A fitted model's guesses (not first-principles results):

A Re atom occupying a Sn lattice site in SnCuEr3S7 (space group No. 173) (at the allowed chemical potentials that minimize its formation energy) was studied in ML-r²SCAN with HSE06 band edges (remark: further charges may be stable), where its defect formation energy E^f for a mid-gap Fermi level equals 1.6 eV. Within ML-r²SCAN with HSE06 band edges, the V_Rb defect in AlRbS₃Se (space group P2₁/m) (at the defect's most favorable μ limit) (remark: further charges may be stable) is found to have a defect formation energy E^f for a mid-gap Fermi level of 0.0 eV. Within ML-r²SCAN with HSE06 band edges, the Mg_Cu defect in BaCuFSe (space group P4/nmm) (at the defect's most favorable μ limit) (remark: further charges may be stable) is found to have a defect formation energy E^f for a mid-gap Fermi level of 1.8 eV. The V_Si defect in Al₂SiTe (space group P-3m1) (at the defect's most favorable μ limit) was studied in ML-r²SCAN+rVV10 with HSE06 band edges (remark: further charges may be stable), where its defect formation energy E^f for a mid-gap Fermi level equals 2.2 eV.